* KGe3Sb3 (Pmc21), temperature: 300: ML-r²SCAN+rVV10 average lattice thermal conductivity κ_L at 300 K without isotope scattering (Boltzmann transport equation, r2SCAN) 1.63 W m⁻¹ K⁻¹
* MoCoCd2O6 (P-1, No. 2): ML-r²SCAN+U ΔH_f -1.59 eV per atom